formula & symmetry & theory & real part of the dielectric function at 633 nm \\
\hline
trigonal titanium rhodium germanide (Ti$_3$Rh$_2$Ge) & P$\bar{3}$m1 & ML-r²SCAN & 2.6 \\
tetragonal intermetallic Hf$_2$In$_8$Co$_5$Ni$_5$ & P4/mmm & ML-r²SCAN & 1.0 \\
tetragonal intermetallic CaZn$_4$Pd$_{15}$ & P4/mmm & ML-r²SCAN & -5.3 \\
Ta6PdAu & Pnma & ML-r²SCAN & -3.4 \\
orthorhombic lanthanum bismuth selenide (LaBiSe) & Pnma & ML-r²SCAN & 5.9 \\
tetragonal intermetallic YCuAuGa$_2$ & P4/nmm & ML-r²SCAN & -8.1 \\
tetragonal intermetallic VRh$_2$Pt & P4/mmm & ML-r²SCAN & -8.9 \\
tetragonal intermetallic TiRh$_6$Ga & P4/mmm & ML-r²SCAN & -8.1 \\